Estimated by a model fitted to DFT

ML-predicted HSE06 gives a complex of Be at the Al position and C at the Al position (BeAl–CAl) in alpha-Al2O3 a binding energy (positive if they attract) (between neutral defects) of 4.59 eV.
surrogate HSE06 predicts that a complex of P at the Hf position and Ta at the Hf position (PHf–TaHf) in monoclinic HfO2 in P2_1/c has a binding energy (positive if they attract) (P_Hf(-1) + Ta_Hf(0) → P_Hf–Ta_Hf(-1)) of 0.25 eV.
ML-HSE06 predicts that a complex of Cd at the C position and Be at an interstitial site (Cd_C–Be_i) in 4H-SiC has a binding energy (positive if they attract) (between neutral defects) of 4.05 eV.
ML-HSE06 predicts that a complex of an O vacancy and C at an interstitial site (V_O–C_i) in baddeleyite (ZrO2) has a binding energy (positive if they attract) (v_O(+2) + C_i(+2) → v_O–C_i(+4)) of 0.58 eV.
surrogate HSE06 predicts that a complex of Si at the Ga position and Mn at an interstitial site (Si_Ga–Mn_i) in monoclinic Ga2O3 has a binding energy (positive if they attract) (between neutral defects) of -0.02 eV.
ML-estimated HSE06 predicts that a complex of C at the La position and S at the O position (CLa–SO) in hexagonal La2O3 has a binding energy (positive if they attract) (between neutral defects) of 1.93 eV.
estimated HSE06 gives a complex of Cd at the In position and Zr at the In position (CdIn–ZrIn) in bixbyite In2O3 a binding energy (positive if they attract) (Cd_In(+1) + Zr_In(+1) → Cd_In–Zr_In(+2)) of -0.16 eV.
ML-HSE06 predicts that a complex of O at the N position and Li at an interstitial site (O_N–Li_i) in wurtzite GaN has a binding energy (positive if they attract) (O_N(+1) + Li_i(+1) → O_N–Li_i(+2)) of -0.55 eV.
ML-HSE06 gives Sr on Zr's site next to interstitial O in HfZrO4 in Pc (an ordered alloy) a binding energy (positive if they attract) (Fermi level at mid-gap) of 0.19 eV.
ML-estimated HSE06 predicts that a complex of a substitutional Zn atom and Na at an interstitial site (Zn_Si–Na_i) in Si-I has a binding energy (positive if they attract) (Zn_Si(-2) + Na_i(+1) → Zn_Si–Na_i(-1)) of 1.12 eV.
estimated HSE06 gives a complex of an O vacancy and H at an interstitial site (V_O–H_i) in alpha-quartz SiO2 a binding energy (positive if they attract) (v_O(0) + H_i(-1) → v_O–H_i(-1)) of 0.18 eV.
ML-predicted HSE06 predicts that a complex of Cd at the Si position and Zn at the Si position (CdSi–ZnSi) in tetragonal HfSiO4 in I4_1/amd has a binding energy (positive if they attract) (Fermi level at the conduction band's bottom) of -1.38 eV.
ML-estimated HSE06 gives Mg on In's site next to Zr on Ga's site in CuAu-I ordered InGaAs2 in P-4m2 (an ordered alloy) a binding energy (positive if they attract) (between neutral defects) of 0.9 eV.
ML-predicted HSE06 gives a complex of a B self-interstitial and K at an interstitial site (B_i–K_i) in h-BN in P6_3/mmc a binding energy (positive if they attract) (B_i(-2) + K_i(+1) → B_i–K_i(-1)) of 3.97 eV.
ML-estimated HSE06 gives interstitial C next to interstitial vanadium (V, which isn't a vacancy) in C in Fd-3m a binding energy (positive if they attract) (C_i(0) + vanadium_i(+2) → C_i–vanadium_i(+2)) of 3.29 eV.
ML-estimated HSE06 gives Ca on Al's site next to Ni on Al's site in wurtzite AlN in P63mc a binding energy (positive if they attract) (Ca_Al(+1) + Ni_Al(0) → Ca_Al–Ni_Al(+1)) of 0.63 eV.
surrogate HSE06 gives Sn on In's site next to Sn on Zn's site in InGaZnO4 in P2/m (an ordered alloy) a binding energy (positive if they attract) (Sn_In(+1) + Sn_Zn(+1) → Sn_In–Sn_Zn(+2)) of -0.37 eV.
estimated HSE06 predicts that a complex of Ca at the Ga position and Zn at the Ga position (CaGa–ZnGa) in zinc-blende GaAs in F-43m has a binding energy (positive if they attract) (between neutral defects) of 0 eV.